ML-r2SCAN+rVV10 predicts that a-Ta-Pb-Al-O (cation ratio Ta:Pb:Al = 57:34:9) (remark: a learned potential made the glass) has a mean bond distance of 2.15 Å.